1. Si1−xGex (x = 0.21875)/Ge heterojunction on a (001) GaAs substrate: ML-HSE06 + spin-orbit coupling (remark: this method failed a lab check) VBO (Si0.78125Ge0.21875 relative to Ge) -0.50 eV
2. GaSb/In0.8125Ga0.1875As0.75Sb0.25 heterojunction on a (001) GaSb substrate: ML-HSE06 + spin-orbit coupling (remark: this method failed a lab check) VBO (GaSb relative to In0.8125Ga0.1875As0.75Sb0.25) 0.34 eV
3. Sc5Te2S6 (R3m): ML-r2SCAN+rVV10 formation enthalpy -1.89 eV atom⁻¹
4. (123)-oriented Zr2Ir2Zn surface (Immm): ML-r²SCAN surface energy γ 1.74 J m⁻²
5. (010)-oriented PrAs3O9 surface (C2221), from the bulk band edges: ML-HSE (remark: 4f levels left out) ionization potential 10.66 eV
6. Nb2In (P-3m1): ML-r²SCAN predicted bandgap energy 0.00 eV
7. IrAlO3Cl (C2/m): ML-HSE high-frequency relative permittivity 5.23
8. (103)-oriented ScTa2Ir9 surface (P4/mmm): ML-RPBE energy of nitrogen adsorption with the revised Perdew–Burke–Ernzerhof (RPBE) functional -0.85 eV
9. SrTi3O4 (Ama2), one strontium and one titanium atom with their lattice sites swapped, charge: 0: ML-r²SCAN antisite pair formation energy (nearby sites) 4.73 eV
10. palladium selenate (Cc): ML-r2SCAN+rVV10 m_h 6.4 m0
11. KTl2InBr6 (P-1): ML-HSE predicted bandgap energy 3.57 eV
12. HfRuIrSi (F-43m): ML-r²SCAN predicted bandgap energy 0.00 eV
13. InP(001)–NbC interface: ML-r2SCAN with HSE06 band edges (remark: this method failed a lab check) n-type Schottky barrier 0.20 eV
14. HgGaAlTe4 (I-4): ML-r2SCAN+rVV10 electron band mass 0.30 m0
15. barium molybdate (I41/amd), at 300 K: ML-r²SCAN κ_lat without phonon-isotope scattering 3.3 W/m-K
16. amorphous Ni45Co27Ta28: ML-r²SCAN (remark: a learned potential made the glass; the modulus is about 15% above a fully relaxed glass's) E 155 GPa
17. Sb3MoAs6WO26 (P-1): ML-r2SCAN+U shear modulus of elasticity 35.1 GPa
18. Ba3PbF8 (I4/mmm): ML-r²SCAN (remark: without LO-TO splitting) highest Γ-point phonon frequency 310 cm^-1
19. Ag2As2P5 (C2/m): ML-r2SCAN+rVV10 predicted bandgap energy 0.00 eV
20. Hf0.43Al0.39Zr0.18O1.8 glass: ML-r2SCAN with HSE06's shift (remark: a learned potential made the glass; this method failed a lab check) predicted E_g (Tauc) 5.48 eV
21. (111)-oriented Pu2Sn6BiI2Cl21 surface (P1), from the bulk band edges: ML-r2SCAN+rVV10 ionization potential 6.54 eV
22. film of tetragonal CuAl2(101) on rhombohedral InSe(0001): ML-r2SCAN+rVV10 with HSE06 band edges (remark: this method failed a lab check) n-type Schottky barrier -0.16 eV
23. fcc gold, isolated Ag solute atom: ML-r²SCAN solution energy E_sol (elemental solute reference) -0.20 eV
24. (010)-oriented AlIn(AsO4)2 surface (P21/m), from the bulk band edges: ML-HSE ionization potential 9.55 eV